Predictions of a model fitted to DFT for materials that may not exist (not first-principles results)

ML-r²SCAN gives a (111)-oriented Rb2NaScH6 surface in Fm-3m a surface energy of 0.3 J/m^2.

ML-r2SCAN+U predicts that a (001)-oriented Pb2AcBr2F5 surface in P4/nmm has a valence band maximum below the vacuum level of 7.5 eV.

ML-r²SCAN gives Hf2BN in R-3m an estimated VBM–CBM gap of 0.0 eV.

ML-r2SCAN+rVV10 with HSE06 band edges predicts that the α2-Ti3Al (10-10)/hexagonal SrAgP (0001) interface (remark: this method failed a lab check) has an electron Schottky barrier of 0.9 eV.